ML-G0W0 with spin-orbit coupling gives NaAlTi$_3$O$_8$ [Cm] an estimated VBM–CBM gap of 4.72 eV.
ML-r²SCAN gives the (101) HgAl$_2$Te$_4$ surface [I-42m] (from the bulk band edges) an IP of 5.61 eV.
ML-r2SCAN+rVV10 with HSE06 band edges gives a TaC(100) contact to Mg$_3$Sb$_2$(0001), lattice match 2 (remark: this method failed a lab check) an n-type barrier height of 0.23 eV.
ML-r2SCAN+rVV10 with HSE06 band edges predicts that ML WSe$_2$ contacted by TiS$_2$ (remark: this method failed a lab check) has an n-type barrier height of 1.91 eV.